Estimated by a model fitted to DFT

P4/mmm NbRu(101) on Fd-3m Si(110)
functional: surrogate r2SCAN+rVV10
remark: this method failed a lab check: work of separation
work of separation: 4.1 J/m²

Pnma LaYO3(001) on Fd-3m MgRh2O4(110)
functional: surrogate r2SCAN+rVV10
work of separation: 2.9 J/m²

F-43m CdSe(100) on Fm-3m RbF(100)
functional: surrogate r2SCAN+rVV10
work of separation: 0.4 J/m²

Fm-3m Co2MnSi(111) on P-6m2 WC(10-10)
functional: surrogate r2SCAN+rVV10
work of separation: 4.7 J/m²

Fm-3m KF(100) on I41/a SrZnF4(001)
functional: surrogate r2SCAN+rVV10
work of separation: 0.6 J/m²

magnesium diboride (10-11) (P6/mmm) on top of diyttrium carbide (0001) (R-3m)
functional: surrogate r2SCAN+rVV10
work of separation: 2.5 J/m²

P-3m1 TiSe2(0001) on I4/mmm Cs2HgO2(110)
functional: surrogate r2SCAN+rVV10
remark: this method failed a lab check: work of separation
work of separation: 0.3 J/m²

trinickel phosphide (110) (I-4) on top of cobalt distannide (100) (I4/mcm)
functional: surrogate r2SCAN+rVV10
work of separation: 1.8 J/m²

P63/mmc Ti(10-10) on Pnma BaI2(001)
functional: surrogate r2SCAN+rVV10
remark: this method failed a lab check: work of separation
work of separation: 0.9 J/m²

osmium(0001)/Al2SiO5(101)
functional: surrogate r2SCAN+rVV10
remark: this method failed a lab check: a work of adhesion's change between two substrates
work of separation: 1.1 J/m²

nickel(II) sulfide (10-11) (R3m) on top of technetium(0001) (P6_3/mmc)
functional: surrogate r2SCAN+rVV10
work of separation: 3.1 J/m²

Fm-3m Cu(111) on R-3c CaCO3(0001)
functional: surrogate r2SCAN+rVV10
remark: this method failed a lab check: work of separation
work of separation: 0.6 J/m²

dititanium carbide (100) (Fd-3m) on top of AgIn5Se8(001) (P-42m)
functional: surrogate r2SCAN+rVV10
remark: this method failed a lab check: work of separation
work of separation: 2.4 J/m²

P63/mmc InGaO3(11-20) on Pm-3m KMnF3(100)
functional: surrogate r2SCAN+rVV10
work of separation: 1.4 J/m²

SrPd5(10-10) (P6/mmm) on top of chromium tetraboride (101) (Pnnm)
functional: surrogate r2SCAN+rVV10
work of separation: 3.3 J/m²

nickel monosilicide (111) (Pnma) on top of BaPd(111) (Cmcm)
functional: surrogate r2SCAN+rVV10
work of separation: 2.5 J/m²

yttrium platinum antimonide (100) (F-43m) on top of magnesium silicide (110) (Fm-3m)
functional: surrogate r2SCAN+rVV10
work of separation: 1.5 J/m²

Ti5Se4(100) (I4/m) on top of LuPd(100) (Pm-3m)
functional: surrogate r2SCAN+rVV10
work of separation: 1.5 J/m²

Au(111) on Ti2N(111) (anti-rutile structure)
functional: surrogate r2SCAN+rVV10
remark: this method has passed no lab check, and failed one on pairs that react
work of separation: 2.6 J/m²

YIr2(111) (Fd-3m) on top of AuSn4(010) (Ccce)
functional: surrogate r2SCAN+rVV10
work of separation: 3.1 J/m²

titanium monoboride (001) (Pnma) on top of CoGa3(001) (P4_2/mnm)
functional: surrogate r2SCAN+rVV10
work of separation: 4 J/m²

calcium stannate (001) (Pnma) on top of gallium phosphide (110) (F-43m)
functional: surrogate r2SCAN+rVV10
work of separation: 1.3 J/m²

cobalt(0001) (P6_3/mmc) on top of trichromium silicide (100) (Pm-3n)
functional: surrogate r2SCAN+rVV10
work of separation: 4.8 J/m²

Cu3Au(100) (Pm-3m) on top of molybdenum disilicide (001) (I4/mmm)
functional: surrogate r2SCAN+rVV10
work of separation: 3.7 J/m²